Estimated by a model fitted to DFT

## cubic LuPd (100)/antiperovskite Sr$_3$BiN (100) interface
ML-estimated r2SCAN+rVV10 results
remark: this method failed a lab check: work of separation
ideal work of separation (W$_{sep}$): 1.19 J/m2

## α-Ti$_2$Se (100)/cubic iron rhodium (110) interface
ML-estimated r2SCAN+rVV10 results
ideal work of separation (W$_{sep}$): 3.18 J/m2

## hexagonal hafnium diboride (0001)/cubic LaCd (100) interface
ML-estimated r2SCAN+rVV10 results
ideal work of separation (W$_{sep}$): 3.93 J/m2

## CrB-type tantalum monoboride (111)/monoclinic tantalum diantimonide (10$\bar{1}$) interface
ML-estimated r2SCAN+rVV10 results
ideal work of separation (W$_{sep}$): 1.94 J/m2